Machine-learning estimates, not calculations

compound	method	remark	result
Ta3Al2C(110) (P4_132) on an Ac(110) (Fm-3m) substrate	ML-r²SCAN+rVV10	-	ideal work of separation (W_sep) 2.46 J/m^2
YGe(010) (Cmcm) on a Ge(110) (Fd-3m) substrate	ML-r²SCAN+rVV10	this method failed a lab check: work of separation	ideal work of separation (W_sep) 1.99 J/m^2
Sn(100)/C-terminated antiperovskite-structured Ti3AlC(111)	ML-r²SCAN+rVV10	this method has passed no lab check, and failed one on pairs that react	separation work 2.09 J/m^2
Pm-3m RuAl(100) on R-3m SrSn2As2(0001)	ML-r²SCAN+rVV10	-	ideal work of separation (W_sep) 3.45 J/m^2